Approximate values from a learned model for real and hypothetical materials (not calculations)

We ran ML-r²SCAN+rVV10 on a neutral sulfur monovacancy in Sr2Mg2As2S [R-3m] (sulfur chemical potential at its upper limit) and found that its defect formation enthalpy ΔHf is 5.51 eV. When a neutral strontium monovacancy in SrAl5Ga2 [Immm] (strontium chemical potential at its upper limit) is calculated with ML-r2SCAN, the defect formation enthalpy ΔHf is 2.46 eV. We ran ML-r²SCAN+rVV10 on a neutral O vacancy in KNbOBr4 [C2] (O-rich) and found that its defect formation enthalpy ΔHf is 5.24 eV. When a neutral Pt vacancy in ScMnPt2 [I4/mmm] (Pt-rich) is calculated with ML-r2SCAN, the defect formation enthalpy ΔHf is 2.12 eV.